Task: estimate the ML-r2SCAN result for a stack with a mixed oxide of gallium (75%) and strontium (25%) between amorphous SiO2 and amorphous HfO2 (remark: a learned potential made the glass; this method failed a lab check; the HfO2 is largely crystalline).
Answer: ΔV_T -0.32 V

Q: What does ML-r2SCAN give for a stack with a mixed oxide of scandium (75%) and titanium (25%) between amorphous SiO2 and amorphous HfO2 (remark: a learned potential made the glass; this method failed a lab check; the HfO2 is largely crystalline)?
A: The ΔV_T is -0.08 V.

Task: estimate the ML-r2SCAN result for a stack with a mixed oxide of europium (50%) and yttrium (50%) between amorphous SiO2 and amorphous HfO2 (remark: a learned potential made the glass; this method failed a lab check; the HfO2 is largely crystalline).
Answer: ΔV_T -0.42 V

Task: estimate the ML-r2SCAN result for a stack with a mixed oxide of gallium (75%) and technetium (25%) between amorphous SiO2 and amorphous HfO2 (remark: a learned potential made the glass; this method failed a lab check; the HfO2 is largely crystalline).
Answer: ΔV_T 0.02 V

Q: What does ML-r2SCAN give for amorphous SiO2/HfO2 with an oxide layer of 50% Be and 50% Pm (remark: a learned potential made the glass; this method failed a lab check; the HfO2 is largely crystalline)?
A: The ΔV_T is -0.29 V.

Task: estimate the ML-r2SCAN result for amorphous SiO2/HfO2 with an oxide layer of Sn, at 3.6×10¹⁴ cations/cm² (remark: a learned potential made the glass; this method failed a lab check; the HfO2 is largely crystalline).
Answer: ΔV_T -0.02 V

Q: What does ML-r2SCAN give for a stack with a mixed oxide of beryllium (50%) and thallium (50%) between amorphous SiO2 and amorphous HfO2 (remark: a learned potential made the glass; this method failed a lab check; the HfO2 is largely crystalline)?
A: The ΔV_T is -0.72 V.

Q: What does ML-r2SCAN give for amorphous SiO2/HfO2 with an oxide layer of 75% Al and 25% Sn (remark: a learned potential made the glass; this method failed a lab check; the HfO2 is largely crystalline)?
A: The ΔV_T is 0.09 V.